Machine-learning estimates for real and hypothetical materials

formula, space group, method, formation energy from the elements [eV atom⁻¹]
RbYO2, P63/mmc, ML-DFT (r2SCAN), -2.96
Sr3Zn2Ga2Ag, P4mm, ML-DFT (r2SCAN), -0.34
LaPt3, R-3m, ML-DFT (r2SCAN), -1.01
Rb2NaVO4, P2_1/c, ML-r2SCAN+rVV10, -2.39
CdRuO5, P6_422, ML-r2SCAN+U, -0.76
Rb2CoF4, I4/mmm, ML-r2SCAN+U, -2.76
Ti8As, I4/mmm, ML-DFT (r2SCAN), -0.21
ZrPd6Al, Fm-3m, ML-DFT (r2SCAN), -0.71